Neural-network predictions.

Task: estimate the ML-r2SCAN result for Ag2H5C6N5O10 (space group #14).
Answer: elastic constant C11 36 GPa

Q: What does ML-r2SCAN give for SrRhAl3 (space group #129)?
A: The elastic constant C11 is 138 GPa.